Q: What does ML-HSE give for cubic AsCs3S3 [P213]?
A: The optical birefringence is 0.002.

Task: estimate the ML-r²SCAN result for rhombohedral BN4PSi [R3].
Answer: optical birefringence 0.028

Q: What does ML-r²SCAN give for PbCaZn2F8 [I-4]?
A: The optical birefringence is 0.008.

Task: estimate the ML-HSE result for triclinic CdF6Sn2 [P-1].
Answer: optical birefringence 0.084

Task: estimate the ML-r2SCAN and r2SCAN+rVV10 result for orthorhombic AgScSe4Zr [Imma].
Answer: optical birefringence 0.114

Task: estimate the ML-HSE result for Cs2MnBr6 [Fm-3m].
Answer: optical birefringence 0.008

Task: estimate the ML-r²SCAN result for RuSi31 [I-43m].
Answer: optical birefringence 0.016

Q: What does ML-r2SCAN and HSE06 give for rhombohedral AuF6Hg [R-3]?
A: The optical birefringence is 0.100.

Task: estimate the ML-r2SCAN and r2SCAN+rVV10 result for tetragonal ORa2Te [P4/nmm].
Answer: optical birefringence 0.058

Task: estimate the ML-HSE result for monoclinic Cu2O3Si [Cc].
Answer: optical birefringence 0.083

Task: estimate the ML-HSE result for NdYSc2O6 [C222].
Answer: optical birefringence 0.035

Task: estimate the ML-HSE result for orthorhombic BaFe4GdO7 [Cmc21].
Answer: optical birefringence 0.066